Approximate values from a learned model for materials that may not exist (not calculations):

monoclinic KrNa<sub>8</sub>Sb<sub>2</sub>Si<sub>4</sub>Te<sub>12</sub> (C2)
functional: ML-HSE
estimated smallest direct gap including spin–orbit coupling (SOC): 1.70 eV

hexagonal RbBrO<sub>3</sub> (rubidium bromate) (P-6c2)
functional: ML-HSE
estimated smallest direct gap including spin–orbit coupling (SOC): 5.74 eV

trigonal Cl<sub>6</sub>ErGeTl (P312)
functional: ML-r2SCAN+rVV10
remark: 4f levels left out
estimated smallest direct gap including spin–orbit coupling (SOC): 3.81 eV

Ac2AlInO6 (P21/c)
functional: ML-r²SCAN
estimated smallest direct gap including spin–orbit coupling (SOC): 4.37 eV